Calculated results with some random noise added

## wurtzite ZnO, lithium replacing a zinc atom paired with tin at a zinc site
approximate HSE06 results
remark: Li_Zn probably holds its hole too weakly here
complex binding energy with E_F at the conduction band's bottom: 1.15 eV

## hexagonal GaN, B_Ga-V_Ga complex
approximate HSE06 results
remark: B_Ga–v_Ga can rearrange into a lower defect
fixed-charge binding energy for B_Ga(0) + v_Ga(-2) → B_Ga–v_Ga(-2): 0.47 eV

## wurtzite AlN, nearest-neighbor pair of an extra, interstitial H atom and O at a N site
approximate HSE06 results
reaction energy gain for O_N(+1) + H_i(+1) → O_N–H_i(+2): -0.57 eV

## zinc-blende SiGe (F-43m), Sn on the Ge sublattice and a single Sn atom replacing Ge on neighbouring sites, an ordered alloy
approximate HSE06 results
remark: Sn_Ge–Sn_Ge(0) can rearrange into a lower defect; Sn_Ge(0) can rearrange into a lower defect
neutral binding energy: 0.27 eV

## tetragonal SrTiO3, complex of La occupying one Sr site and substitutional Mg on the Ti site at nearest-neighbour separation
approximate HSE06 results
remark: sensitive to the host's soft mode; the perfect host can distort, which the reference lacks
energy released by the reaction La_Sr(+1) + Mg_Ti(-2) → La_Sr–Mg_Ti(-1): 0.11 eV

## 4H-SiC (P63mc), Ga on Si's site next to P on Si's site
approximate HSE06 results
binding energy (positive if they attract) (Fermi level at mid-gap): 0.64 eV

## diamond, B on C's site next to O on C's site
approximate HSE06 results
association energy for B_C(-1) + O_C(+2) → B_C–O_C(+1): 3.74 eV

## α-Al2O3 (R-3c), Ga occupying one Al site next to one C atom in place of a host Al atom
approximate HSE06 results
pair binding energy at total charge +3: -0.26 eV

## monoclinic HfO2, Ca atom occupying a Hf site next to Ta on the Hf site
approximate HSE06 results
remark: the host may rearrange around Ca_Hf–Ta_Hf(+1); the host may rearrange around Ca_Hf(0)
energy lowering upon pairing, Ca_Hf(0) + Ta_Hf(+1) → Ca_Hf–Ta_Hf(+1): 0.29 eV

## bixbyite Y2O3, 1NN complex of Zr occupying one Y site with the Zr-on-Y substitution
approximate HSE06 results
defect-pair binding energy for Zr_Y(-1) + Zr_Y(0) → Zr_Y–Zr_Y(-1): 0.12 eV

## bulk 2H-MoS2, C on S's site next to Ti on Mo's site
approximate HSE06 results
energy lowering upon pairing, C_S(0) + Ti_Mo(-2) → C_S–Ti_Mo(-2): -0.02 eV

## zinc-blende CdTe, P atom occupying a Te site beside Ga replacing a Cd atom
approximate HSE06 results
binding energy with pair and constituents neutral: 2.16 eV

## α-quartz SiO2, As_Si-F_O complex
approximate HSE06 results
remark: the host may rearrange around F_O(0)
charge-neutral pair binding energy: 5.13 eV

## zinc-blende BAs, nearest-neighbor pair of Be on the B site and an As_B substitution
approximate HSE06 results
binding energy with pair and constituents neutral: 1.43 eV

## β-Ga2O3, nearest-neighbor pair of Si replacing a Ga atom and a Si atom occupying a Ga site
approximate HSE06 results
fixed-charge binding energy (q = +2): -0.44 eV

## cubic GaAs, Mg on Ga's site next to Si on As's site
approximate HSE06 results
charge-conserving binding energy for Mg_Ga(-1) + Si_As(-1) + 2 h⁺ → Mg_Ga–Si_As(0): 0.2 eV

## silicon, Bi replacing a Si atom next to an extra, interstitial Si atom
approximate HSE06 results
defect-pair binding energy for Bi_Si(0) + Si_i(-1) → Bi_Si–Si_i(-1): 1.21 eV

## zinc-blende ZnSe, nearest-neighbor pair of a V_Zn vacancy and the zinc vacancy
approximate HSE06 results
remark: v_Zn–v_Zn(0) can rearrange into a lower defect; the host may rearrange around v_Zn–v_Zn(0); v_Zn–v_Zn can rearrange into a lower defect; the host may rearrange around v_Zn(+1)
complex binding energy with E_F at the valence band's top: 1.28 eV

## monoclinic ZrO2 (P21/c), 1NN complex of one Ta atom in place of a host Zr atom with substitutional Sr on the Zr site
approximate HSE06 results
association energy for Sr_Zr(-2) + Ta_Zr(0) → Sr_Zr–Ta_Zr(-2): 0.13 eV

## rhombohedral LaAlO3, O monovacancy next to Sr at a site normally held by La
approximate HSE06 results
binding energy (positive if they attract) (Sr_La(-1) + v_O(+2) → Sr_La–v_O(+1)): 0.69 eV

## bulk hexagonal BN, single Mg atom replacing B next to Mg occupying one B site
approximate HSE06 results
remark: the host may rearrange around Mg_B–Mg_B(+1); Mg_B–Mg_B can rearrange into a lower defect
binding energy of the complex formed via Mg_B(0) + Mg_B(+1) → Mg_B–Mg_B(+1): 2.96 eV

## zinc-blende ZnTe, Cl on Te's site next to Cl on Te's site
approximate HSE06 results
remark: the host may rearrange around Cl_Te–Cl_Te(-2); the host may rearrange around Cl_Te(-1)
binding energy when E_F lies at the conduction band's bottom: 0.33 eV

## HfZrO4 (Pc), Ga atom occupying a Hf site paired with Si substituting for Hf, an ordered alloy
approximate HSE06 results
remark: some electrons of Ga_Hf–Si_Hf(-3) may be the host's own; some electrons of Si_Hf(-2) may be the host's own
defect-pair binding energy for Ga_Hf(-1) + Si_Hf(-2) → Ga_Hf–Si_Hf(-3): 0.09 eV

## cuprite Cu2O, Mg_Cu-V_O complex
approximate HSE06 results
remark: the host may rearrange around Mg_Cu(-1)
fixed-charge binding energy (q = -1): 0.7 eV